{"formula": "YNi on Si(110), with segregated Ti", "xc": "ML-r2SCAN with HSE06 band edges", "remark": "this method failed a lab check", "electron barrier [eV]": 0.38}
{"formula": "ZrNi₂Si₂/InGaP₂(001) metal-semiconductor junction", "xc": "ML-r2SCAN with HSE06 band edges", "remark": "this method failed a lab check", "electron barrier [eV]": 0.85}